Surrogate-model predictions

baddeleyite-type HfO2, Al_Hf-Be_Hf pair by estimated HSE06 -> energy gain upon Al_Hf(0) + Be_Hf(+1) → Al_Hf–Be_Hf(+1) 1.39 eV
monoclinic ZrO2, complex of In at a Zr site and Sc in place of one Zr atom by surrogate HSE06 -> E_B (neutral) 1.02 eV
c-Si, Pd on Si's site next to Sb on Si's site by surrogate HSE06 -> binding energy (positive if they attract) (Pd_Si(-1) + Sb_Si(+1) → Pd_Si–Sb_Si(0)) 0.56 eV
wurtzite GaN (P63mc), Sr_Ga-Y_Ga complex by surrogate HSE06 (remark: shallow levels aren't counted) -> transition level above valence band (+1/0) 0.31 eV
4H-SiC (P63mc), Ni interstitial adjacent to an extra O atom between lattice sites by ML-HSE06 -> binding energy (attraction positive) for Ni_i(0) + O_i(0) → Ni_i–O_i(0) 1.17 eV